ML estimates for real and hypothetical materials:

According to ML-r2SCAN+rVV10, BeZn2SiP2Te2 (114) in P-4m2, #115 has an ionization potential (IP) of 5.33 eV. At the ML-r2SCAN+rVV10 level, Fd-3m YNi2(110) on R-3m KTbS2(10-14) (remark: this method failed a lab check) shows an ideal work of separation of 1.39 J/m^2. At the ML-DFT (r2SCAN) level, BeIn2S4 in I-42m, #121 shows an electron effective mass m* of 0.258 m0. According to ML-r2SCAN+rVV10, Pd7Se2 (012) in P2_1/c, #14 has a vacuum work function of 5.05 eV. According to ML-r2SCAN+rVV10, melt-quenched amorphous Sn0.51In0.25Ge0.24O1.88 (remark: a learned potential made the glass) has an E of 109 GPa. According to ML-r2SCAN with HSE06's shift, melt-quenched amorphous Hf0.44P0.41La0.15O2.13 (remark: a learned potential made the glass; this method failed a lab check) has an estimated Tauc band gap of 6.20 eV. According to ML-DFT (r2SCAN), the TiCr2/GaN(10-10) interface has an interface energy of 0.68 J/m^2. At the ML-DFT (r2SCAN) level, PdAg9Pt2 in P4/mmm shows a B_0 of 132 GPa. At the ML-DD-RSH-CAM with spin-orbit coupling level, LiInN in P6_3/mmc, #194 shows an estimated VBM–CBM gap of 1.38 eV. At the ML-r2SCAN+rVV10 level, CH7N3O4S in P21/c shows an enthalpy of formation of -0.77 eV atom⁻¹. According to ML-DFT (r2SCAN), CoBaIO6 in P312, #149 has an isotopically pure average lattice thermal conductivity at room temperature (r2SCAN, BTE) of 8.2 W/mK. According to ML-DFT (r2SCAN), the (101) surface of SmAu2Sn2 in P4/nmm has a vacuum work function of 3.71 eV. According to ML-r2SCAN+rVV10 with HSE06 band edges, a V_Se center in ordered Mg0.5Zn0.5Se in Pna2_1, #33 (under the most favorable growth conditions for the defect) (remark: further charges may be stable) has a defect formation energy at mid-gap of 2.32 eV. According to ML-r2SCAN+rVV10 with HSE06 band edges, a film of ZrSi2(021) on SrMg2Sb2(0001), lattice match 2 (remark: this method failed a lab check) has a Schottky barrier to the conduction band of 0.82 eV. At the ML-DFT (r2SCAN) level, SrSn5O11 in Cmcm, #63 shows a shear modulus of 58 GPa. At the ML-DFT (r2SCAN) level, a film of MoBa on a-Al2O3 (remark: a learned potential made the glass) shows a rigid work of separation of 2.08 J/m^2. At the ML-hybrid DFT (HSE06) level, interstitial Sr in Sr4Ta2O9 in P63/m (remark: further charges may be stable) shows a (+/0) defect level above the top of the valence band of 4.83 eV. According to ML-DFT (r2SCAN), Ge7Se6Br2 in P1 has an estimated VBM–CBM gap of 1.19 eV. At the ML-HSE06 on a learned potential's paths level, migration of the gallium interstitial in ordered In0.5Ga0.5N in P-4m2, #115 (ion charge: 3, path: the easiest) shows a migration barrier of 1.34 eV. According to ML-DFT (r2SCAN), BaRhAuSb2 (112) in P4/nmm, #129 has a surface formation energy of 0.67 J/m^2. At the ML-r2SCAN+rVV10 level, melt-quenched amorphous Ge0.68As0.19In0.13 (remark: a learned potential made the glass) shows a formation energy per atom of 0.08 eV atom⁻¹. According to ML-r2SCANh, Cu5AsPO12 in P-1, #2 has a high-frequency dielectric constant of 4.22. According to ML-DFT (r2SCAN), SrNiIn2 in Cmcm, #63 has an intrinsic resistivity at 300 K of 20.2 μΩ·cm. According to ML-r2SCAN+rVV10, R-3m NaInS2(10-14) on F-43m BeSe(110) (remark: this method failed a lab check) has an ideal work of separation of 0.42 J/m^2.